These calculated values have been blurred a little, so none is exact.

For a nitrogen atom occupying an oxygen lattice site complexed with an oxygen vacancy (NO–VO) in sapphire (Al2O3), the (0/-) charge transition level above the VBM at the approximate HSE06 hybrid DFT level of theory is about 4.71 eV.
If approximate PBE0 is used for a strontium atom occupying a hafnium lattice site complexed with a tantalum atom occupying a hafnium lattice site (SrHf–TaHf) in HfO2 (Pca21) (remark: some electrons of Sr_Hf–Ta_Hf(-4) may be the host's own; some electrons of Sr_Hf–Ta_Hf(-5) may be the host's own; Sr_Hf–Ta_Hf(-5) may not be converged), the resulting (4-/5-) charge transition level above the VBM is 6.13 eV.
In approximate r2SCAN meta-GGA, the (0/-) charge transition level above the VBM associated with a nitrogen atom occupying a selenium lattice site complexed with a phosphorus atom occupying a selenium lattice site (NSe–PSe) in 2H-WSe2 (P63/mmc) is about 0.09 eV.
We report the approximate PBE0 (+/-) charge transition level above the VBM for a tin atom occupying an indium lattice site complexed with the oxygen self-interstitial (Sn(In)–O(i)) in bixbyite In2O3 as 2.53 eV.
Using approximate r2SCAN meta-GGA, we find that the (2+/+) charge transition level above the VBM for a fluorine atom occupying an oxygen lattice site complexed with a phosphorus atom occupying a silicon lattice site (FO–PSi) in sinoite (Si2N2O) is about 1.37 eV.
What does approximate HSE06 hybrid DFT give for the (0/-) charge transition level above the VBM of a scandium atom occupying a silicon lattice site complexed with the carbon self-interstitial (Sc(Si)–C(i)) in 4H-SiC? about 1.59 eV.
Property: (-/2-) charge transition level above the VBM; system: a carbon atom occupying a sulfur lattice site complexed with a phosphorus atom occupying a sulfur lattice site (CS–PS) in molybdenite (MoS2) (P63/mmc) (remark: C_S–P_S(-2) has its parts in two layers); approximate r2SCAN meta-GGA value: 0.6 eV.
With approximate r2SCAN meta-GGA, the (-/2-) charge transition level above the VBM for a substitutional boron impurity complexed with an interstitial hydrogen atom (B(C)–H(i)) in C (Fd-3m) is about 4.76 eV.
Approximate r2SCAN meta-GGA predicts the (2+/0) charge transition level above the VBM for an oxygen atom occupying an arsenic lattice site complexed with an oxygen atom occupying an arsenic lattice site (OAs–OAs) in AlAs (remark: the host may rearrange around O_As–O_As(0)) to be about 0.37 eV.
